Estimates from a network trained on simulations for known or invented materials (not first-principles results).

| Compound | Space group | Theory | Result |
|---|---|---|---|
| rhombohedral HfVO₃ | R-3, rhombohedral | ML-r2SCAN meta-GGA | predicted bandgap energy 1.87 eV |
| K2LiAl3F12 | R-3m | ML-r2SCAN meta-GGA | hole eff. mass 14.8 mₑ |